LaMgB5O10 (P21/c), (110) surface by ML-r²SCAN -> occupied surface-state energy referenced to the valence band top 0.57 eV
(1 0 -1)-oriented monoclinic Ni2WO5 surface (C2/m, No. 12) by ML-r²SCAN+U -> occupied surface-state energy referenced to the valence band top 0.175 eV
(0 1 0)-oriented triclinic C20H24N2O14K2 surface (P-1, No. 2) by ML-r²SCAN+rVV10 -> occupied surface-state energy referenced to the valence band top 0.218 eV
(1 0 1)-oriented monoclinic C2H9Cl2NNiO4 surface (P21, No. 4) by ML-r²SCAN -> occupied surface-state energy referenced to the valence band top 0.289 eV
(1 0 -1)-oriented monoclinic Cs2KCo(CN)6 surface (P21/c, No. 14) by ML-r²SCAN -> occupied surface-state energy referenced to the valence band top 0.417 eV
(1 0 1)-oriented tetragonal ordered Mg0.25Zn0.25Cd0.5S surface (I-42m, No. 121) by ML-r²SCAN+rVV10 -> occupied surface-state energy referenced to the valence band top 0.490 eV
(1 0 -1)-oriented monoclinic K3Sc(AsO4)2 surface (P21, No. 4) by ML-r²SCAN -> occupied surface-state energy referenced to the valence band top 0.418 eV
Cs5ReO6 (C2/m), (10-1) surface by ML-r²SCAN -> occupied surface-state energy referenced to the valence band top 0.188 eV
(1 0 -2)-oriented monoclinic LiNi2P3O10 surface (P21/m, No. 11) by ML-r²SCAN+U -> occupied surface-state energy referenced to the valence band top 0.537 eV
(21-30)-oriented hexagonal LaCuO2 surface (P63/mmc, No. 194) by ML-r²SCAN -> occupied surface-state energy referenced to the valence band top 0.289 eV
SrZrF6 (Cmme), (201) surface by ML-r²SCAN -> occupied surface-state energy referenced to the valence band top 0.372 eV
Rb3(SO4)F (I4/mcm), (001) surface by ML-r²SCAN -> occupied surface-state energy referenced to the valence band top 0.163 eV
(0 0 1)-oriented triclinic MgTa3AuO9 surface (P-1, No. 2) by ML-r²SCAN -> occupied surface-state energy referenced to the valence band top 0.227 eV
(1 0 1)-oriented monoclinic ordered Ba0.5Sr1.5MgSe3 surface (C2, No. 5) by ML-r²SCAN+rVV10 -> occupied surface-state energy referenced to the valence band top 0.224 eV
(0 0 1)-oriented triclinic cobalt tetraphosphide surface (P-1, No. 2) by ML-r²SCAN -> occupied surface-state energy referenced to the valence band top 0.208 eV
(0 0 1)-oriented triclinic Cs2Ni(NO3)4 surface (P-1, No. 2) by ML-r²SCAN+U -> occupied surface-state energy referenced to the valence band top 0.153 eV